Output of a DFT surrogate (not simulated directly):

1. KNa2BO3 (space group Pmmn, no. 59), Pd-for-O substitution: ML-r2SCAN with HSE06 band edges (remark: further charges may be stable) acceptor level (−1/0) above Ev 3.68 eV